Estimated by a model fitted to DFT

crystal & symmetry & case & functional & remark & result \\
\hline
α-quartz SiO2 & - & complex of a carbon-on-silicon substitution and a sodium-on-silicon substitution & surrogate hybrid DFT (HSE06) & shallow levels aren't counted & E(+2/+1) - E_VBM 0.46 eV \\
ferroelectric orthorhombic HfO2 & - & complex of a tin-on-hafnium substitution and a strontium-on-hafnium substitution & ML-estimated hybrid DFT (HSE06) & shallow levels aren't counted & E(0/−2) - E_VBM 1.3 eV \\
HfZrO4 (hafnium zirconium oxide) & Pc, #7 & complex of a lithium-on-zirconium substitution and a sulfur-on-oxygen substitution, alloy in an ordered configuration & ML-predicted hybrid DFT (HSE06) & shallow levels aren't counted & E(+5/+3) - E_VBM 1.32 eV \\
2H-AlN & - & complex of a gallium-on-aluminum substitution and a manganese-on-aluminum substitution & ML-estimated hybrid DFT (HSE06) & shallow levels aren't counted & E(0/−1) - E_VBM 2.35 eV \\
4H-SiC & P6_3mc, #186 & complex of a silver-on-silicon substitution and interstitial carbon & ML-hybrid DFT (HSE06) & shallow levels aren't counted & E(−2/−3) - E_VBM 3.1 eV \\
bixbyite In2O3 & Ia-3 & W on In's site next to interstitial Be & ML-hybrid DFT (HSE06) & shallow levels aren't counted & E(+3/+2) - E_VBM 2.4 eV \\
wurtzite GaN & P6_3mc, #186 & complex of carbon at an interstitial site and interstitial nitrogen & surrogate hybrid DFT (HSE06) & shallow levels aren't counted & E(+2/+1) - E_VBM 0.74 eV \\
α-Al2O3 & R-3c & Nb on Al's site next to Te on O's site & ML-predicted hybrid DFT (HSE06) & shallow levels aren't counted & E(+1/0) - E_VBM 4.99 eV \\
rutile GeO2 & - & complex of a lanthanum-on-germanium substitution and fluorine at an interstitial site & estimated hybrid DFT (HSE06) & shallow levels aren't counted & E(+2/+1) - E_VBM 0.09 eV \\
zinc-blende BAs & - & complex of a manganese-on-boron substitution and a sodium-on-boron substitution & ML-predicted hybrid DFT (HSE06) & shallow levels aren't counted & E(+1/0) - E_VBM 0.02 eV \\
alpha-SnO & - & complex of a boron-on-tin substitution and a gallium-on-tin substitution & estimated hybrid DFT (HSE06) & shallow levels aren't counted & E(+1/0) - E_VBM 0.07 eV \\
BN & F-43m, #216 & complex of a phosphorus-on-boron substitution and hydrogen at an interstitial site & estimated hybrid DFT (HSE06) & shallow levels aren't counted & E(+1/−1) - E_VBM 5.21 eV \\
A-La2O3 & - & complex of a hafnium-on-lanthanum substitution and cobalt at an interstitial site & ML-predicted hybrid DFT (HSE06) & shallow levels aren't counted & E(−1/−2) - E_VBM 4.96 eV \\
beta-Ga2O3 & C2/m, #12 & complex of a phosphorus-on-gallium substitution and a sulfur-on-oxygen substitution & ML-estimated hybrid DFT (HSE06) & shallow levels aren't counted & E(+2/0) - E_VBM 3.49 eV \\
m-ZrO2 & - & complex of a chlorine-on-oxygen substitution and interstitial zirconium & surrogate hybrid DFT (HSE06) & shallow levels aren't counted & E(+2/+1) - E_VBM 4.2 eV \\
CuAu-I ordered GaInAs2 & P-4m2, #115 & complex of a fluorine-on-arsenic substitution and a gallium vacancy defect, alloy in an ordered configuration & surrogate hybrid DFT (HSE06) & shallow levels aren't counted & E(0/−1) - E_VBM 0.17 eV \\